{"formula": "WMoAsPt2S", "sg": "P3m1", "xc": "ML-r2SCAN+rVV10", "interband ε_2 at 1.25 eV": 20.9}